Estimated by a model fitted to DFT

| Formula | Space group | Case | Theory | Result |
|---|---|---|---|---|
| bromellite (BeO) | - | pair made of Na substituting for Be and Li at an interstitial site | ML-DFT-HSE06 | complex binding energy (Na(Be)′ + Li(i)• → (Na(Be)–Li(i))×, positive = bound) 1.05 eV |
| beta-Si3N4 | P63/m, no. 176 | pair made of Na substituting for Si and Na substituting for Si | ML-estimated DFT-HSE06 | complex binding energy (Na(Si)× + Na(Si)× → (Na(Si)–Na(Si))×, positive = bound) 2.39 eV |
| zinc-blende ZnTe | - | pair made of La substituting for Zn and N substituting for Te | estimated DFT-HSE06 | complex binding energy (Fermi energy at mid-gap, positive = bound) 0.85 eV |
| cubic CaF2 | Fm-3m, no. 225 | pair made of C substituting for F and K at an interstitial site | surrogate DFT-HSE06 | complex binding energy (C(F)••••• + K(i)• → (C(F)–K(i))••••••, positive = bound) -1.41 eV |
| zinc-blende InP | F-43m, no. 216 | pair made of Lu substituting for In and a vacancy on the In sublattice | ML-estimated DFT-HSE06 | complex binding energy (neutral pair from neutral constituents, positive = bound) 0.2 eV |
| alpha-Al2O3 | - | pair made of Fe substituting for Al and S substituting for O | ML-DFT-HSE06 | complex binding energy (Fe(Al)• + S(O)•• → (Fe(Al)–S(O))•••, positive = bound) 0.66 eV |
| rutile TiO2 | P42/mnm | F on O's site next to In on Ti's site | ML-DFT-HSE06 | complex binding energy (F(O)• + In(Ti)′ → (F(O)–In(Ti))×, positive = bound) 0.1 eV |
| argutite (GeO2) | - | pair made of Ga substituting for Ge and Ga substituting for Ge | estimated DFT-HSE06 | complex binding energy (Ga(Ge)′ + Ga(Ge)′ → (Ga(Ge)–Ga(Ge))′′, positive = bound) -0.44 eV |
| 4H-SiC | - | pair made of P substituting for C and a vacancy on the Si sublattice | ML-predicted DFT-HSE06 | complex binding energy (neutral pair from neutral constituents, positive = bound) 4.29 eV |
| h-BN | P63/mmc | interstitial Be next to interstitial Ni | estimated DFT-HSE06 | complex binding energy (Be(i)•• + Ni(i)• → (Be(i)–Ni(i))•••, positive = bound) -1.83 eV |
| cubic C | Fd-3m, no. 227 | pair made of a substitutional P impurity and a substitutional Ti impurity | ML-estimated DFT-HSE06 | complex binding energy (Fermi energy at mid-gap, positive = bound) -1.26 eV |
| wurtzite ZnO | P63mc | B on Zn's site next to Cu on Zn's site | ML-estimated DFT-HSE06 | complex binding energy (neutral pair from neutral constituents, positive = bound) 0.51 eV |
| wurtzite GaN | P63mc | F on N's site next to interstitial Cr | ML-predicted DFT-HSE06 | complex binding energy (F(N)•• + Cr(i)•• → (F(N)–Cr(i))••••, positive = bound) -1.78 eV |
| β-Ga2O3 | C2/m, no. 12 | pair made of Y substituting for Ga and Zn substituting for Ga | ML-predicted DFT-HSE06 | complex binding energy (Y(Ga)× + Zn(Ga)× → (Y(Ga)–Zn(Ga))×, positive = bound) 0.09 eV |
| baddeleyite-type HfO2 | - | pair made of As substituting for Hf and H at an interstitial site | surrogate DFT-HSE06 | complex binding energy (As(Hf)′′′ + H(i)′ → (As(Hf)–H(i))′′′′, positive = bound) 0.07 eV |
| HfZrO4 | Pc | Al on Zr's site next to Be on Zr's site, an ordered alloy | estimated DFT-HSE06 | complex binding energy (Al(Zr)′ + Be(Zr)× → (Al(Zr)–Be(Zr))′, positive = bound) 1.16 eV |
| α-SnO | P4/nmm | interstitial C next to interstitial C | surrogate DFT-HSE06 | complex binding energy (C(i)× + C(i)× → (C(i)–C(i))×, positive = bound) 2.06 eV |
| diamond cubic Si | Fd-3m, no. 227 | pair made of a substitutional Cl impurity and Ni at an interstitial site | estimated DFT-HSE06 | complex binding energy (Cl(Si)• + Ni(i)× → (Cl(Si)–Ni(i))•, positive = bound) 0.49 eV |
| cubic BAs | F-43m, no. 216 | pair made of Nb substituting for B and Sn substituting for B | ML-predicted DFT-HSE06 | complex binding energy (Fermi energy at mid-gap, positive = bound) -0.1 eV |
| monoclinic InGaZnO4 | P2/m, no. 10 | pair made of Cd substituting for Zn and Sc substituting for In, an ordered alloy | ML-predicted DFT-HSE06 | complex binding energy (Cd(Zn)× + Sc(In)× → (Cd(Zn)–Sc(In))×, positive = bound) 0.07 eV |
| cassiterite (SnO2) | - | pair made of As substituting for O and La substituting for Sn | estimated DFT-HSE06 | complex binding energy (As(O)× + La(Sn)′ → (As(O)–La(Sn))′, positive = bound) 0.18 eV |
| rhombohedral perovskite LaAlO3 | - | pair made of Cu substituting for Al and Cl at an interstitial site | ML-DFT-HSE06 | complex binding energy (Cu(Al)• + Cl(i)• → (Cu(Al)–Cl(i))••, positive = bound) 0.83 eV |
| wurtzite AlN | - | pair made of Mn substituting for Al and a vacancy on the Al sublattice | ML-predicted DFT-HSE06 | complex binding energy (Mn(Al)× + V(Al)′ → (Mn(Al)–V(Al))′, positive = bound) 0.83 eV |
| 2H-WS2 | - | pair made of In substituting for W and Mg substituting for W | ML-estimated DFT-HSE06 | complex binding energy (In(W)′′ + Mg(W)′ → (In(W)–Mg(W))′′′, positive = bound) -0.39 eV |
| A-type La2O3 | - | pair made of an O-on-La antisite and Ta substituting for La | ML-estimated DFT-HSE06 | complex binding energy (Fermi energy at mid-gap, positive = bound) 1.08 eV |
| molybdenite (MoS2) | P63/mmc, no. 194 | pair made of Mg substituting for Mo and Si substituting for Mo | surrogate DFT-HSE06 | complex binding energy (Fermi energy at mid-gap, positive = bound) 0.44 eV |
| orthorhombic Si2N2O | Cmc21, no. 36 | pair made of C substituting for O and P substituting for Si | estimated DFT-HSE06 | complex binding energy (C(O)′′ + P(Si)• → (C(O)–P(Si))′, positive = bound) 2.88 eV |
| zinc-blende GaAs | F-43m, no. 216 | pair made of F substituting for As and F substituting for As | ML-DFT-HSE06 | complex binding energy (Fermi energy at the valence band edge, positive = bound) -0.34 eV |
| zinc-blende GaP | F-43m, no. 216 | pair made of Be substituting for Ga and a vacancy on the P sublattice | ML-predicted DFT-HSE06 | complex binding energy (Be(Ga)′ + V(P)× → (Be(Ga)–V(P))′, positive = bound) 0.47 eV |
| fluorite CeO2 | - | pair made of Si substituting for O and F at an interstitial site | ML-DFT-HSE06 | complex binding energy (neutral pair from neutral constituents, positive = bound) 2.33 eV |
| 2H-WSe2 | P63/mmc | Hf on W's site next to Ni on W's site | estimated DFT-HSE06 | complex binding energy (Hf(W)′′ + Ni(W)′ → (Hf(W)–Ni(W))′′′, positive = bound) -0.64 eV |
| m-ZrO2 | - | pair made of Al substituting for Zr and Fe at an interstitial site | estimated DFT-HSE06 | complex binding energy (Al(Zr)′ + Fe(i)′ → (Al(Zr)–Fe(i))′′, positive = bound) 0.44 eV |